According to ML-r²SCAN, In6 Mg6 Sr1 [Immm, no. 71] has a plasma frequency of 4.96 eV.

According to ML-r²SCAN, Cu3 Fe8 Rh1 [P4/mmm, no. 123] has a plasma frequency of 5.43 eV.

At the ML-r²SCAN level, Ag1 Ge5 Pt1 Y3 [P2₁, no. 4] shows a plasma frequency of 3.16 eV.

According to ML-r²SCAN, Fe1 Ga4 Pt2 Sc2 [P1̄, no. 2] has a plasma frequency of 2.60 eV.

At the ML-r²SCAN level, Al1 Cu7 K2 Zn4 [I4/mmm, no. 139] shows a plasma frequency of 5.31 eV.

According to ML-r²SCAN, C2 Mo1 Ta2 [R3m, no. 160] has a plasma frequency of 4.62 eV.

According to ML-r²SCAN+rVV10, BaIn4SnBiB [P-1] has a plasma frequency of 3.41 eV.

At the ML-r²SCAN+rVV10 level, Se4 Te1 Ti1 [C2/c, no. 15] shows a plasma frequency of 0.37 eV.

According to ML-r²SCAN, LaPd6Zn [P4/mmm] has a plasma frequency of 3.76 eV.

According to ML-r²SCAN, Cd6Si2Ni12Sn9As5 [Cmmm] has a plasma frequency of 3.44 eV.

According to ML-r²SCAN+rVV10, from the Fermi surface, Se5 V3 [P6₃/mmc, no. 194] has a mean plasma frequency of 0.73 eV.

According to ML-r²SCAN, Al1 Au4 Mg10 [P2₁/c, no. 14] has a plasma frequency of 4.74 eV.

According to ML-r²SCAN, Sc2CuS2 [I4/mmm] has a plasma frequency of 3.85 eV.

According to ML-r²SCAN, Bi1 C2 In1 Sc4 [P1, no. 1] has a plasma frequency of 3.56 eV.

According to ML-r²SCAN, Al2 Cu3 Pd1 Zr2 [P3m1, no. 156] has a plasma frequency of 3.16 eV.

According to ML-r²SCAN, Au5 Mg4 Sr1 [P4/mmm, no. 123] has a plasma frequency of 6.58 eV.

According to ML-r²SCAN, Ca3Co2Ga7 [R-3m] has a plasma frequency of 2.96 eV.

According to ML-r²SCAN, Ru4 Sc1 Zr3 [R3̄m, no. 166] has a plasma frequency of 5.22 eV.

At the ML-r²SCAN level, C4 Nb1 Ta2 V1 [Cmcm, no. 63] shows a plasma frequency of 4.03 eV.

At the ML-r²SCAN level, Mg1 Pd5 Zn2 [I4/mmm, no. 139] shows a plasma frequency of 4.97 eV.

According to ML-r²SCAN, Hf4 N6 Sc1 [Cmcm, no. 63] has a plasma frequency of 2.80 eV.

According to ML-r²SCAN, Mg2 Nb1 Pd8 [C2/m, no. 12] has a plasma frequency of 2.93 eV.

At the ML-r²SCAN level, Al8 Au5 In2 Y3 Zn2 [R3̄m, no. 166] shows a plasma frequency of 4.17 eV.

According to ML-r²SCAN, UCr6P4 [Pmmn] has a plasma frequency of 1.27 eV.

According to ML-r²SCAN, C2 Hf2 In2 Nb1 Ti1 [Amm2, no. 38] has a plasma frequency of 3.36 eV.

According to ML-r²SCAN, Ni6 Ta1 W1 [P4/mmm, no. 123] has a plasma frequency of 3.62 eV.

At the ML-r²SCAN level, Ir1 O1 [I4₁/amd, no. 141] shows a plasma frequency of 4.95 eV.

According to ML-r²SCAN, W3RhB3 [Cmcm] has a plasma frequency of 3.86 eV.

According to ML-r²SCAN, Ca4 Ga1 In1 [C2/c, no. 15] has a plasma frequency of 2.41 eV.

At the ML-r²SCAN level, Hf2 N5 Sb1 Sc3 [Cm, no. 8] shows a plasma energy in r2SCAN of 3.67 eV.

According to ML-r²SCAN, Au1 Pd1 Pt1 Zn1 [P4mm, no. 99] has a plasma frequency of 6.79 eV.

According to ML-r²SCAN+rVV10, Ca1 Hf2 Pt1 [P4/nmm, no. 129] has a plasma frequency of 3.42 eV.